Estimated by a model fitted to DFT

Cu2SnTe3(010) deposited on Ge2Sb2Te5(0001)
functional: ML-predicted r2SCAN+rVV10
remark: this method failed a lab check: work of separation
work per unit area to separate the interface into two free surfaces: 0.22 J/m^2

Pd7Se2(10-1) deposited on TmMg(100)
functional: ML-predicted r2SCAN+rVV10
work per unit area to separate the interface into two free surfaces: 4.23 J/m^2